However they are worded, all statements below give machine-learned estimates of the named method's results, not calculations or measurements. Some random noise has been added.

In the case of Fe at an interstitial site at the buried interface of NbN (rock salt)-covered Ge(110) (remark: an idealized interface), the segregation energy per atom (most stable interface position minus a position inside the semiconductor) from estimated r2SCAN is -3.0 eV.
Our estimated r2SCAN estimate of the bulk-to-interface transfer energy (dopant energy at the best interface site minus that in the semiconductor) for Bi at a site normally held by Si at the interface between Mg (hcp) and Si(001) (remark: an idealized interface) is -1.4 eV.
Here the bulk-to-interface segregation energy for Zn on a host lattice site at the buried interface of amorphous Al2Ti2O7-covered Si(001) (remark: an idealized interface; a learned potential made the glass) is given by estimated r2SCAN as 0.21 eV.
With exchange and correlation described by estimated r2SCAN, the interface segregation energy for an interstitial Ti atom at the interface of Pd on SiGe(001) (remark: an idealized interface) is about -2.02 eV.
The estimated r2SCAN prediction for the interface segregation energy of an interstitial Ti atom at the interface that SiGe(001) forms with amorphous La0.9Ga0.1O1.5 (remark: an idealized interface; a learned potential made the glass) is -4.5 eV.
Entry for S at an interstitial site at the Sc2Sb/SiGe(001) interface (remark: an idealized interface): estimated r2SCAN interfacial segregation energy (energy at the preferred interface site, taking the semiconductor interior as zero) = -4.9 eV.
If you need the bulk-to-interface segregation energy for an extra Zr atom between lattice sites at an interface site in the YGe/Ge(001) stack (remark: an idealized interface), estimated r2SCAN gives -0.8 eV.
Note on the Ta2Si/SiGe(001) heterointerface hosting Bi at a site normally held by Si (remark: an idealized interface): solute segregation energy (energy with the dopant at its preferred interface site less that with it in the semiconductor) with estimated r2SCAN is -0.9 eV.
When the Ta_i defect at the buried interface of amorphous Al2O3-covered Si3Ge(001) (remark: an idealized interface; a learned potential made the glass) is treated with estimated r2SCAN, the segregation energy (minimum dopant energy over interface sites minus its energy within the semiconductor) is -1.6 eV.
Result for a single Hf interstitial at the interface that Si(001) forms with Ti3Sb (remark: an idealized interface), estimated r2SCAN level, bulk-to-interface transfer energy (dopant energy at the best interface site minus that in the semiconductor): -2.9 eV.
System: Co at an interstitial site at the interface of Ge(110) with an overlayer of IrGe (remark: an idealized interface); functional: estimated r2SCAN; interfacial dopant segregation energy: about -2.07 eV.
